Output of a DFT surrogate for known or invented materials (not calculations).

ML-r2SCAN and r2SCAN+rVV10 run on Ag8TeSeS10 (R3) finished: ε_∞ = 9.9
ML-HSE06 run on monoclinic Zr2N2Te (C2/c) finished: ε_∞ = 9.4
ML-HSE06, on the structure from r2SCAN run on AgAsO3 (C2/m) finished: optical dielectric constant ε_∞ calculated with HSE06 = 3.96
ML-HSE06 run on Sr3Fe3SbPd2O14 (P321) finished: ε_∞ = 4.45
ML-r2SCAN+U and HSE06 run on rhombohedral sodium magnesium nickel oxide (NaMg5Ni2O8) (R-3) finished: ε_∞ = 4.05
ML-r2SCAN run on monoclinic NbZrK3Si3O12 (Cc) finished: electronic contribution to the dielectric constant from r2SCAN = 3.10
ML-r2SCAN+rVV10 and HSE06 run on orthorhombic Li2BeF4 (FLiBe) (Pnma) finished: ε_∞ = 1.91
ML-HSE06 run on orthorhombic holmium cobalt bismuth sulfide (HoCoBiS3) (Pmn21) finished: ε_∞ = 9.6
ML-r2SCAN run on hexagonal PON (phosphorus oxynitride) (P-6) finished: electronic contribution to the dielectric constant from r2SCAN = 3.03
ML-r2SCANh run on hexagonal B2S3 (boron sulfide) (P61) finished: ε_∞ = 5.64
ML-r2SCAN and HSE06 run on SrMgP2O7 (P21/c) finished: ε_∞ = 2.52
ML-r2SCAN run on monoclinic Au2Ag2SiSe4 (C2) finished: electronic contribution to the dielectric constant from r2SCAN = 8.3
ML-r2SCAN run on trigonal mercury lead oxide (HgPb3O4) (P-3m1) finished: electronic contribution to the dielectric constant from r2SCAN = 5.50
ML-HSE06 run on Cs2AgSb (Cmcm) finished: ε_∞ = 6.18
ML-r2SCAN and r2SCAN+rVV10 run on tetragonal barium cadmium arsenide (Ba2CdAs2) (P42/m) finished: ε_∞ = 9.3
ML-HSE06 run on AgIr(SbF4)2 (P-3m1) finished: ε_∞ = 2.99
ML-r2SCAN run on triclinic cesium cadmium lead fluoride (Cs2Cd3PbF10) (P-1) finished: electronic contribution to the dielectric constant from r2SCAN = 2.57
ML-HSE06 run on monoclinic silver ruthenium tungsten fluoride (Ag2RuW2F14) (C2/m) finished: ε_∞ = 2.53
ML-HSE06 run on monoclinic Na2VO9S2 (P2/m) finished: ε_∞ = 2.53
ML-r2SCAN run on monoclinic praseodymium gallium telluride (PrGaTe2) (P21/m) finished: electronic contribution to the dielectric constant from r2SCAN = 14.8
ML-r2SCAN run on La11Nd5O24 (C2) finished: ε_∞ = 4.00
ML-HSE06 run on hexagonal Mo3Te2Se4 (P-6m2) finished: ε_∞ = 13.1
ML-HSE06 run on monoclinic In2C4As2N2H16S7 (C2/c) finished: ε_∞ = 3.81
ML-r2SCAN run on monoclinic Ac2LiKN4H4 (Cm) finished: electronic contribution to the dielectric constant from r2SCAN = 4.50
ML-HSE06 run on Ca2La6MgCu6O18 (C2) finished: ε_∞ = 4.83
ML-r2SCAN run on trigonal Sr2TeI2 (P-3m1) finished: electronic contribution to the dielectric constant from r2SCAN = 3.94
ML-HSE06 run on cubic sodium barium technetium hydride (NaBa2TcH6) (Fm-3m) finished: ε_∞ = 4.78
ML-r2SCAN+U and HSE06 run on triclinic CeB2O4I (P-1) finished: ε_∞ = 3.43
ML-HSE06 run on HoScO3 (Pnma) finished: ε_∞ = 4.05
ML-r2SCANh run on monoclinic ZnGeAsP (Cc) finished: ε_∞ = 10.8
ML-HSE06 run on cubic perovskite UKO3 finished: ε_∞ = 4.07
ML-r2SCAN and r2SCAN+rVV10 run on rhombohedral SnZn2Ge3Se2S4 (R3) finished: ε_∞ = 8.4